Estimated by a model fitted to DFT

Formula, Theory, Remark, Ideal work of separation [J/m2]
ScAlN₂(100) [wurtzite (11-20)]/YNiSb(110) stack, ML-predicted r2SCAN+rVV10, -, 1.75
Fm-3m Cs2TeCl6(110) on Cc Cu2GeS3(010), ML-predicted r2SCAN+rVV10, -, 0.32
WSe₂(0001)/IrF₃(0001) stack, ML-predicted r2SCAN+rVV10, -, 0.4
Ti₂InN(0001)/NdS₂(100) stack, ML-predicted r2SCAN+rVV10, this method failed a lab check: work of separation, 2.61